Calculated results with some random noise added

{"compound": "ferroelectric orthorhombic HfO2", "system": "1NN complex of interstitial H with Ta substituting for Hf", "method": "approximate HSE06", "location of ε(0/-1) above the valence band edge [eV]": 4.7}
{"compound": "α-Al2O3", "system": "one Si atom in place of a host Al atom in the first coordination shell of a single O interstitial", "method": "approximate HSE06", "-1/-3 level relative to the VBM [eV]": 7.21}
{"compound": "3C-SiC", "system": "vacancy of Si next to a vacancy of Si", "method": "approximate HSE06", "remark": "v_Si–v_Si(0) can rearrange into a lower defect; v_Si–v_Si(-2) can rearrange into a lower defect", "transition level above valence band (0/-2) [eV]": 1.53}
{"compound": "wurtzite AlN", "system": "Ge on Al's site next to Zr on Al's site", "method": "approximate HSE06", "remark": "the host may rearrange around Ge_Al–Zr_Al(-2)", "ε(-1/-2) referenced to the valence band edge [eV]": 4.75}
{"compound": "silicon", "system": "one Bi atom in place of a host Si atom paired with Te on the Si sublattice at nearest-neighbour distance", "method": "approximate HSE06", "transition level above valence band (+3/+1) [eV]": -0.08}